Estimated by a model fitted to DFT

Task: estimate the ML-r2SCAN result for the +1 state of mobile interstitial N in zinc-blende ZnTe.
Answer: migration barrier 0.79 eV

Task: estimate the ML-r2SCAN result for the 0 state of Sn(i) in Si2N2O (Cmc21) (orthorhombic).
Answer: migration barrier 0.89 eV

Q: What does ML-estimated r2SCAN give for Zr in interstitial configuration [0] in BAs (F-43m) (zinc-blende)?
A: The migration energy is 2.55 eV.

Q: What does surrogate r2SCAN give for W migration by the vacancy mechanism in Al2O3 (C2/m) (θ-phase, on Al's site, paired with a vacancy of Al, charge -2)?
A: The migration barrier is 2.97 eV.